Predictions of a model fitted to DFT for materials that may not exist (not calculations).

With ML-r²SCAN, we obtain for In<sub>2</sub>SiO<sub>5</sub>(130) (Immm, no. 71) an ionization potential of 6.8 eV.

With ML-r2SCAN with HSE06 band edges, we obtain for BeCu on InP(001) (remark: this method failed a lab check) an electron barrier of 0.3 eV.

With an ML model of a dielectric-dependent hybrid + SOC, we obtain for β-Al0.25In0.5Ga1.25O3/β-Al0.25Ga1.75O3 on β-Al0.25In0.25Ga1.5O3(001) (remark: this method failed a lab check) an electron barrier from the first layer into the second of 0.3 eV.

With ML-HSE06, we obtain for an O interstitial in C<sub>12</sub>H<sub>12</sub>DyNaO<sub>12</sub> (C222<sub>1</sub>, no. 20) (remark: further charges may be stable; 4f levels left out) a transition level above valence band (+1/0) of 0.6 eV.